crystal; space group; case; functional; defect formation energy [eV]
Am2O2Br; No. 12; V_Br^{0}, under bromine-rich conditions; ML-r²SCAN; 3.91
Zn2Si2Sb; No. 194; V_Zn^{0}, under zinc-rich conditions; ML-r²SCAN; 0.49
Hg3Na3RbCl12; No. 62; V_Cl^{0}, under chlorine-rich conditions; ML-r2SCAN+rVV10; 0.74
BaLi4P2; No. 166; V_Li^{0}, under lithium-rich conditions; ML-r2SCAN+rVV10; 1.96
BiSnPd6; No. 123; V_Pd^{0}, under palladium-rich conditions; ML-PBEsol; 0.74
Hg4Ni8Mg3S15; No. 176; V_Hg^{0}, under mercury-rich conditions; ML-r2SCAN+rVV10; 1.36
Zn7AgMg2; No. 115; V_Zn^{0}, under zinc-rich conditions; ML-r²SCAN; 0.33
Pd3SrS4; No. 223; V_Pd^{0}, under palladium-rich conditions; ML-r2SCAN+rVV10; 2.02
Ga2Fe2CaC; No. 123; V_C^{0}, under carbon-rich conditions; ML-r²SCAN; 0.88
Zn3CsF9; No. 191; V_Cs^{0}, under cesium-rich conditions; ML-r²SCAN; 7.36
In4GeO8; No. 12; V_Ge^{0}, under germanium-rich conditions; ML-r²SCAN; 10.67
Ag3InBSb3Te4S5; No. 143; V_In^{0}, under indium-rich conditions; ML-r2SCAN+rVV10; 2.70
Ca2SrGeS4; No. 6; V_S^{0}, under sulfur-rich conditions; ML-r2SCAN+rVV10; 3.53
YIr3La6; No. 156; V_Ir^{0}, under iridium-rich conditions; ML-r²SCAN; 2.19
LuTlS2; No. 194; V_S^{0}, under sulfur-rich conditions; ML-r²SCAN; 4.25
Zn2MgTeO6; C2/m; neutral O vacancy, O-rich; ML-r2SCANh; 2.90
VIn7Cu8Se8S8; No. 14; Vac_In^{0}, under indium-rich conditions; ML-r2SCAN+rVV10; 2.44
HfK2O3; No. 63; V_O^{0}, under oxygen-rich conditions; ML-r²SCAN; 6.36
Ru2CaY3; No. 123; V_Ca^{0}, under calcium-rich conditions; ML-r²SCAN; 1.47
Zn2GeSiP4; No. 82; V_Zn^{0}, under zinc-rich conditions; ML-r²SCAN; 3.39
Cu2InAlSe4; C2; neutral Cu vacancy, Cu-rich; ML-r²SCAN; 0.17
PtV4Al2Zr; No. 6; Vac_Zr^{0}, under zirconium-rich conditions; ML-r²SCAN; 3.45
V15GaK16O48; No. 6; Vac_O^{0}, under oxygen-rich conditions; ML-r²SCAN; 0.48
Sn2SrBa3; No. 72; V_Sn^{0}, under tin-rich conditions; ML-r²SCAN; 2.71